Machine-learning estimates, not calculations

* CuAu-type InGaAs2, S-K pair (S_{As}–K_{Ga}), an ordered alloy: surrogate HSE (remark: shallow levels aren't counted) transition level below conduction band (0/-1) 0.49 eV
* diamond (C), Mn-P pair (Mn_{i}–P_{C}): ML-estimated HSE (remark: shallow levels aren't counted) transition level below conduction band (+1/0) 2.14 eV
* quartz (SiO2) [No. 154], K-Fe pair (K_{i}–Fe_{Si}): estimated HSE (remark: shallow levels aren't counted) transition level below conduction band (+1/0) 6.46 eV
* monoclinic HfO2 [No. 14], N-Cu pair (N_{i}–Cu_{i}): estimated HSE (remark: shallow levels aren't counted) transition level below conduction band (+3/+2) 3.79 eV
* monoclinic Ga2O3, P-Cl pair (P_{Ga}–Cl_{O}): ML-predicted HSE (remark: shallow levels aren't counted) transition level below conduction band (+3/+1) 1.24 eV
* alpha-Al2O3 [R-3c], Si on Al's site next to interstitial Cr: surrogate HSE (remark: shallow levels aren't counted) transition level below conduction band (-1/-2) 0.53 eV
* bixbyite In2O3 [Ia-3], As on O's site next to Zn on In's site: ML-estimated HSE (remark: shallow levels aren't counted) transition level below conduction band (0/-1) 0.12 eV
* InGaZnO4 [P2/m], O on In's site next to a vacancy of In, an ordered alloy: ML-estimated HSE (remark: shallow levels aren't counted) transition level below conduction band (+2/+1) 2.33 eV
* α-GaN, Mn-F pair (Mn_{i}–F_{i}): ML-estimated HSE (remark: shallow levels aren't counted) transition level below conduction band (+2/+1) 2.35 eV
* monoclinic HfZrO4 [No. 7], Fe-Al pair (Fe_{Zr}–Al_{Hf}), an ordered alloy: ML-predicted HSE (remark: shallow levels aren't counted) transition level below conduction band (0/-1) 4.35 eV
* alpha-Ge, O-C pair (O_{i}–C_{i}): estimated HSE (remark: shallow levels aren't counted) transition level below conduction band (+1/0) 0.65 eV
* 4H-SiC [P63mc], Ba on C's site next to O on Si's site: ML-predicted HSE (remark: shallow levels aren't counted) transition level below conduction band (-1/-2) 0.55 eV
* wurtzite ZnO [P63mc], interstitial Cu next to interstitial Zn: ML-predicted HSE (remark: shallow levels aren't counted) transition level below conduction band (+4/+3) 2.34 eV
* zinc blende BAs, Y-F pair (Y_{B}–F_{As}): ML-estimated HSE (remark: shallow levels aren't counted) transition level below conduction band (+2/+1) 1.56 eV
* sinoite (Si2N2O), Mg-C pair (Mg_{Si}–C_{N}): surrogate HSE (remark: shallow levels aren't counted) transition level below conduction band (-1/-2) 3.82 eV
* hexagonal La2O3 [P-3m1], interstitial H next to interstitial Ni: ML-estimated HSE (remark: shallow levels aren't counted) transition level below conduction band (-1/-2) 0.18 eV
* zinc blende InP [No. 216], Ti-Be pair (Ti_{In}–Be_{In}): ML-HSE (remark: shallow levels aren't counted) transition level below conduction band (0/-1) 0.07 eV
* zinc-blende GaAs [F-43m], B on Ga's site next to Sr on Ga's site: estimated HSE (remark: shallow levels aren't counted) transition level below conduction band (0/-1) 1.12 eV
* zinc blende SiGe, Mn-S pair (Mn_{i}–S_{Si}), an ordered alloy: ML-estimated HSE (remark: shallow levels aren't counted) transition level below conduction band (+2/+1) 0.97 eV
* rock salt MgO, C-Ge pair (C_{i}–Ge_{Mg}): estimated HSE (remark: shallow levels aren't counted) transition level below conduction band (+3/+2) 4.55 eV
* diamond cubic Si [Fd-3m], Au on Si's site next to interstitial Cl: ML-HSE (remark: shallow levels aren't counted) transition level below conduction band (0/-1) 0.26 eV
* tetragonal SrTiO3 [I4/mcm], K on Ti's site next to Lu on Ti's site: ML-estimated HSE (remark: shallow levels aren't counted) transition level below conduction band (+1/0) 2.95 eV
* m-ZrO2, Ni-W pair (Ni_{i}–W_{Zr}): ML-predicted HSE (remark: shallow levels aren't counted) transition level below conduction band (+3/+2) 2.69 eV
* alpha-quartz GeO2 [No. 152], N-In pair (N_{i}–In_{Ge}): ML-estimated HSE (remark: shallow levels aren't counted) transition level below conduction band (+2/+1) 5.22 eV